{"compound": "SrSnGeS4", "space_group": "C2/c", "system": "(10-1) surface, from the bulk band edges", "method": "ML-DFT (r2SCAN)", "electron affinity [eV]": 3.47}
{"compound": "tetragonal Na2UO4", "space_group": "I4/mmm", "method": "ML-DFT (r2SCAN)", "highest phonon frequency [cm-1]": 845}
{"compound": "tetragonal BaPt2Ag9", "space_group": "I4_1/amd", "method": "ML-DFT (r2SCAN)", "permittivity at 633 nm (ε2)": 11.5}
{"compound": "amorphous Ge16Sb23Si14Te47", "method": "ML-r2SCAN+rVV10", "remark": "a learned potential made the glass", "mean bond length [Å]": 2.690}
{"compound": "rhombohedral K2PtH4", "space_group": "R3m", "method": "ML-r2SCAN shifted to the HSE06 gap", "birefringence at long wavelengths": 0.0211}
{"compound": "orthorhombic Y2Cu9AgGe4Ir3", "space_group": "Imma", "method": "ML-DFT (r2SCAN)", "sunlight absorbed by an opaque piece [%]": 41.5}
{"compound": "trigonal KFrCrO4", "space_group": "P31c", "method": "ML-DFT (r2SCAN)", "electron Frohlich coupling": 14.9}
{"compound": "C6H8ClFO", "space_group": "P21/c", "method": "ML-r2SCAN + SOC", "r2SCAN gap with the coupling [eV]": 4.49}